Machine-learning estimates, not calculations

| Formula | Space group | Case | Theory | Remark | Result |
|---|---|---|---|---|---|
| alpha-Al2O3 | R-3c | Mg–Mg complex (Mg_Al–Mg_Al) | estimated HSE06 | shallow levels aren't counted | transition level ε(+1/0) measured from the VBM 0.33 eV |
| cuprite (Cu2O) | - | N–In complex (N_i–In_Cu) | surrogate HSE06 | shallow levels aren't counted | transition level ε(+1/0) measured from the VBM 0.51 eV |
| hexagonal GaN | - | Mn–Hf complex (Mn_Ga–Hf_Ga) | ML-estimated HSE06 | shallow levels aren't counted | transition level ε(+1/0) measured from the VBM 1.2 eV |
| ordered Hf0.5Zr0.5O2 | Pc | W–Be complex (W_Hf–Be_Zr), ordered alloy phase | ML-predicted HSE06 | shallow levels aren't counted | transition level ε(−1/−2) measured from the VBM 3.93 eV |
| diamond-cubic Ge | Fd-3m | Cr–S complex (Cr_i–S_Ge) | estimated HSE06 | shallow levels aren't counted | transition level ε(+1/0) measured from the VBM 0.59 eV |
| diamond cubic Si | - | Fe–Be complex (Fe_i–Be_i) | estimated HSE06 | shallow levels aren't counted | transition level ε(+1/0) measured from the VBM 0.85 eV |
| ZnTe | F-43m | Ti on Zn's site next to interstitial F | surrogate HSE06 | shallow levels aren't counted | transition level ε(0/−1) measured from the VBM 1.13 eV |
| monoclinic HfO2 | P2_1/c | C–Be complex (C_O–Be_Hf) | surrogate HSE06 | shallow levels aren't counted | transition level ε(0/−4) measured from the VBM 4 eV |